ML-r2SCAN+rVV10 predicts that the (201) facet of RaSe3 in P-42_1m has an occupied surface-state energy relative to the VBM of 0.185 eV.
ML-r2SCAN+U predicts that the (10-2) facet of La2CoCu2O6 in P2_1/c has an occupied surface-state energy relative to the VBM of 0.188 eV.
ML-r2SCAN+U predicts that the (11-20) facet of magnesium metasilicate in R3c has an occupied surface-state energy relative to the VBM of 0.65 eV.
ML-r2SCAN predicts that the (110) facet of cadmium chromate in C2/m has an occupied surface-state energy relative to the VBM of 0.194 eV.
ML-r2SCAN predicts that the (110) surface of Mg2TlSbN4 in Pmn21 has an occupied surface-state energy relative to the VBM of 0.206 eV.
ML-r2SCAN gives the (12-31) surface of Ca4Ta2O9 in P63/m an occupied surface-state energy relative to the VBM of 0.60 eV.
ML-r2SCAN+U gives the (110) facet of ULi3F6 in P4/nmm an occupied surface-state energy relative to the VBM of 0.273 eV.
ML-r2SCAN predicts that the (110) facet of AlSmS3 in Pna2_1 has an occupied surface-state energy relative to the VBM of 0.425 eV.